Estimates, from a fitted model

Each compound, then its ML-estimated bandgap [electron volts]
Zn0.01Ga0.99P0.99Te0.01: 2.25
Mg2LiAlS4: 4.73
KCe$_{0.8}$La$_{0.2}$Se$_{2}$: 2.29
Cd$_{0.44}$Mg$_{0.56}$Se: 2.92
Mg$_{7}$Sb$_{2}$O$_{12}$: 4.90
(NH₄)₂RuCl₆: 2.20
SnInCsS$_{3}$: 2.42
CuLa$_{0.95}$In$_{0.05}$Se$_{2}$: 1.65
InRuCrO$_{4}$Br: 1.56
hexagonal Co$_{6}$Rb$_{3}$H$_{12}$S$_{4}$Br (P6$_{3}$mc): 2.21
orthorhombic NaLaCd$_{2}$O$_{4}$ (Pmn2$_{1}$): 3.09
BaP$_{3}$B$_{3}$Mo$_{3}$O$_{22}$: 3.18
tetragonal CuGa$_{0.11}$In$_{0.89}$S$_{2}$ (I$\bar{4}$2d): 1.55
GeZn$_{2}$S$_{4}$: 3.12
Sn$_{0.93}$Zr$_{0.07}$O$_{2}$: 4.02
MnSmN$_{3}$: 0.90
orthorhombic LiInSe$_{1.2}$S$_{0.8}$ (Pna2$_{1}$): 3.00
MnHg(GeN2)2: 1.73
Al$_{0.5}$In$_{0.5}$N: 2.86
Sb$_{2}$Se$_{0.3}$S$_{2.7}$: 1.52
Sr$_{1.78}$Eu$_{0.22}$GeSe$_{4}$: 2.04
Li$_{8}$GePbO$_{8}$: 3.66
Mg0.5Zn0.5S0.7Se0.3: 3.76
Cr$_{2}$Mn$_{3}$O$_{9}$: 1.07
Co2.89Mn0.11O4: 1.47
K$_{3}$LuV$_{1.94}$P$_{0.06}$O$_{8}$: 3.63
Li5GeAs3 (Pnma): 1.16
Ba$_{2}$H$_{3}$Br$_{0.25}$Cl$_{0.75}$: 3.18
GaLa$_{4}$AsSe$_{9}$: 1.59
LiVI$_{1.4}$Cl$_{0.6}$O$_{8}$: 2.82
MnCr4PtS8: 0.96
cubic Cd$_{0.79}$Zn$_{0.21}$Te (F$\bar{4}$3m): 1.62